Surrogate-model predictions

* baddeleyite-type hafnium(IV) oxide, nearest-neighbor Se_O–Crᵢ pair: ML-hybrid DFT (HSE06) pair binding energy (neutral pair from neutral constituents, > 0 is attractive) 0.59 eV
* SiC (carborundum) (P6₃mc), P diffusing interstitially, 4H, +1 charge state: ML-predicted hybrid DFT (HSE06) migration barrier 1.62 eV
* zinc-blende GaAs (F-43m), Hf on Ga's site next to O on As's site: estimated hybrid DFT (HSE06) (remark: shallow levels aren't counted) trap level E_t − E_v (2+/0) 0.43 eV
* GaN (gallium mononitride), W diffusing interstitially, +6 charge state: estimated DFT (r2SCAN) migration barrier 2.06 eV
* HfSiO₄ (hafnium(IV) silicate) (I4₁/amd), Mn diffusing interstitially, zircon-type, +4 charge state: ML-hybrid DFT (HSE06) migration barrier 0.82 eV
* β-trisilicon tetranitride, nearest-neighbor Hf_Si–Li_Si pair: surrogate hybrid DFT (HSE06) pair binding energy (neutral pair from neutral constituents, > 0 is attractive) 0.71 eV
* cubic scandium sesquioxide, nearest-neighbor Nb_Sc–Naᵢ pair: estimated hybrid DFT (HSE06) (remark: shallow levels aren't counted) trap level E_t − E_v (3+/2+) 3.49 eV
* α-quartz silicon(IV) oxide, nearest-neighbor Cd_Si–Ga_Si pair: ML-hybrid DFT (HSE06) (remark: shallow levels aren't counted) trap level E_t − E_v (-/2-) 2.93 eV